Surrogate-model predictions

* RuAl(110) on B-ended MgB2(0001) (aluminium diboride structure): ML-estimated r²SCAN+rVV10 (remark: this method has passed no lab check, and failed one on pairs that react) work of separation W_sep 5.13 J/m^2
* cubic LaPt2 (110)/orthorhombic ScGe2 (010) interface: ML-estimated r²SCAN+rVV10 work of separation W_sep 2.88 J/m^2
* rock-salt HoS (100)/hexagonal LaSeF (10-14) interface: ML-estimated r²SCAN+rVV10 (remark: this method failed a lab check: work of separation) work of separation W_sep 1.05 J/m^2
* fcc Rh (100)/bcc Nb (110) interface: ML-estimated r²SCAN+rVV10 work of separation W_sep 6.15 J/m^2
* orthorhombic YGe (010)/cubic Ge (111) interface: ML-estimated r²SCAN+rVV10 (remark: this method failed a lab check: work of separation) work of separation W_sep 2.01 J/m^2
* cubic SrMg (100)/rhombohedral MoS2 (0001) interface: ML-estimated r²SCAN+rVV10 (remark: this method failed a lab check: work of separation) work of separation W_sep 1.21 J/m^2
* tetragonal W2B (101)/cubic Si (100) interface: ML-estimated r²SCAN+rVV10 (remark: this method failed a lab check: work of separation) work of separation W_sep 3.94 J/m^2
* marcasite-type NiSb2 (010)/fcc Al (111) interface: ML-estimated r²SCAN+rVV10 work of separation W_sep 1.15 J/m^2
* cubic CuCl (110)/γ-Sr2GeSe4 (010) interface: ML-estimated r²SCAN+rVV10 work of separation W_sep 0.55 J/m^2
* cubic ScPt (111)/hexagonal BN (0001) interface: ML-estimated r²SCAN+rVV10 (remark: this method failed a lab check: work of separation) work of separation W_sep 0.52 J/m^2
* fcc Pt (110)/trigonal Ti2O (01-11) interface: ML-estimated r²SCAN+rVV10 work of separation W_sep 4.82 J/m^2
* L12 Ni3Si (110)/orthorhombic W2C (010) interface: ML-estimated r²SCAN+rVV10 work of separation W_sep 5.44 J/m^2
* fcc Au (100)/rhombohedral RbTbSe2 (10-14) interface: ML-estimated r²SCAN+rVV10 (remark: this method failed a lab check: work of separation) work of separation W_sep 0.84 J/m^2
* hexagonal Co (10-11)/cubic ZrRu (111) interface: ML-estimated r²SCAN+rVV10 work of separation W_sep 4 J/m^2
* L10 NbIr (100)/fcc Ac (111) interface: ML-estimated r²SCAN+rVV10 work of separation W_sep 3.69 J/m^2
* trigonal CaZn2As2 (0001)/orthorhombic CaSO4 (001) interface: ML-estimated r²SCAN+rVV10 work of separation W_sep 0.36 J/m^2
* cubic Pd3Sn (111)/cubic ScAl3 (110) interface: ML-estimated r²SCAN+rVV10 work of separation W_sep 2.99 J/m^2
* cubic CoSi2 (110)/cubic NaCl (100) interface: ML-estimated r²SCAN+rVV10 (remark: this method failed a lab check: work of separation) work of separation W_sep 0.33 J/m^2
* TiSi2 (111) (Fddd)/MAX-phase Ti2AlN (0001) interface: ML-estimated r²SCAN+rVV10 work of separation W_sep 3.89 J/m^2
* tetragonal Ta2Si (101)/rhombohedral NiS (11-20) interface: ML-estimated r²SCAN+rVV10 work of separation W_sep 3.11 J/m^2
* trigonal CaI2 (0001)/cubic C (111) interface: ML-estimated r²SCAN+rVV10 work of separation W_sep 0.5 J/m^2
* rhombohedral BaSnF6 (10-10)/rhombohedral IrF3 (10-14) interface: ML-estimated r²SCAN+rVV10 work of separation W_sep 1.09 J/m^2
* Pca21 CoAsS(010) on Pnma Ba3GeO(010): ML-estimated r²SCAN+rVV10 work of separation W_sep 1.2 J/m^2
* P63/mmc Ti3AlC2(0001) on I41md NbAs(103): ML-estimated r²SCAN+rVV10 work of separation W_sep 3.67 J/m^2
* rhombohedral PdCoO2 (01-12)/MoSi2-type OsAl2 (101) interface: ML-estimated r²SCAN+rVV10 (remark: this method failed a lab check: work of separation) work of separation W_sep 2.65 J/m^2
* hexagonal LaGa2 (0001)/trigonal AgScSe2 (10-10) interface: ML-estimated r²SCAN+rVV10 (remark: this method failed a lab check: work of separation) work of separation W_sep 1.98 J/m^2
* Pm-3m TaIr3(111) on Pm-3m YbIn(110): ML-estimated r²SCAN+rVV10 work of separation W_sep 3.28 J/m^2
* cubic YZn (111)/hexagonal ZrNi3 (10-10) interface: ML-estimated r²SCAN+rVV10 work of separation W_sep 3.49 J/m^2
* hexagonal AlB2 (10-12)/cubic Fe (110) interface: ML-estimated r²SCAN+rVV10 work of separation W_sep 4.19 J/m^2
* Fm-3m PaN(111) on P6/mmm LaGa2(0001): ML-estimated r²SCAN+rVV10 work of separation W_sep 3.07 J/m^2
* rhombohedral MoB2 (01-12)/tetragonal WSi2 (110) interface: ML-estimated r²SCAN+rVV10 work of separation W_sep 3.6 J/m^2
* orthorhombic RuB2 (001)/tetragonal NbAs (001) interface: ML-estimated r²SCAN+rVV10 work of separation W_sep 4.32 J/m^2